Task: estimate the ML-DFT (r2SCAN) result for SiCo₂HfO₆ (space group P2₁/c).
Answer: estimated electronic band gap 1.38 eV

Task: estimate the ML-DFT (r2SCAN) result for VP/BAs(001).
Answer: interface energy E_int 1.60 J m-2

Task: estimate the ML model of a dielectric-dependent hybrid + spin-orbit coupling result for the LaScO₃/Y₀.₅Bi₀.₅ScO₃ heterojunction, coherently strained to (001)-oriented SrTiO₃ (remark: this method failed a lab check).
Answer: valence-band edge of LaScO₃ above that of Y₀.₅Bi₀.₅ScO₃ -0.99 eV

Task: estimate the ML model of a learned potential result for amorphous Y41Al35Sc13Si11 oxide.
Answer: ρ 4.02 g/cm3